Task: estimate the ML-r²SCAN result for tetragonal Pt₄As in I4/m, No. 87.
Answer: average volume per atom 15.8 Å^3/atom

Task: estimate the ML-r2SCAN+rVV10 result for orthorhombic Cr₂In₃S₇ in Cmc2₁, No. 36.
Answer: cohesive energy with SOC 3.80 eV per atom